ML estimates for known or invented materials (not simulated directly):

ML-r2SCAN predicts that MnZr2 (P4132, no. 213) has a resistivity at 300 K of 184 μΩ cm. ML-PBEsol + spin-orbit coupling predicts that BiSnRh (F-43m, no. 216) has a resistivity at 300 K of 24.0 μΩ cm.